Estimates, from a fitted model

For each compound: ML-estimated highest Γ-point phonon frequency [cm⁻¹]; ML-estimated volume per atom [Å³]; ML-estimated Young's modulus [GPa]; ML-estimated enthalpy of formation [eV/atom]; ML-estimated bulk modulus K [GPa]
CdHfO3 is 670 12.74 182 -2.83 170
KAsO4 (P21/c) is 980 16.69 29.8 -1.24 25
Ca2NiO6Te is 740 11.52 172 -2.27 150
AlGaS2 is 480 21.4 48.8 -1.14 29
CuGa2O4 is 720 10.30 194 -1.85 180
Ba6Cd5O30Sb4Te3 is 770 14.36 126 -2.03 110
PbSe2Sn is 67 27.7 63 -0.46 48
F4KRh is 560 14.49 64 -2.28 55
Ge16Nb14Zn (No. 31) is 320 16.55 247 -0.44 170
Ca4CoO6Te is 650 14.09 118 -2.56 100